Surrogate-model predictions

monoclinic HfO2, Al_Hf-Cu_i complex / estimated HSE06 / binding energy (positive if they attract) (Al_Hf(-1) + Cu_i(+2) → Al_Hf–Cu_i(+1)): 1.53 eV
wurtzite GaN (space group P63mc), Ga vacancy next to a Mn atom at an interstitial site / estimated HSE06 / association energy for v_Ga(-2) + Mn_i(+1) → v_Ga–Mn_i(-1): 4.79 eV
corundum (Al2O3), K_Al-Y_Al complex / surrogate HSE06 / equilibrium binding energy at mid-gap: 0.25 eV